# Surrogate-model predictions for possibly hypothetical materials (not first-principles results)

| compound | space group | method | result |
|---|---|---|---|
| Ca$_2$InGeP | P2$_1$/m, no. 11 | ML-r2SCAN | hole effective mass 0.246 m_e |
| K$_{12}$Li$_3$ZnSe$_3$N$_3$O$_{13}$ | P-3m1, no. 164 | ML-r²SCAN, averaged at 300 K, over all directions | avg. m$_h$* 13.0 m_e |
| Cs$_2$Rb$_4$BaCa$_2$I$_{12}$ | Pc, no. 7 | ML-r²SCAN+rVV10 | hole effective mass 4.9 m_e |
| Ba$_3$Rh$_2$H$_{12}$ | P-3m1, no. 164 | ML-r2SCAN | hole effective mass 8.8 m_e |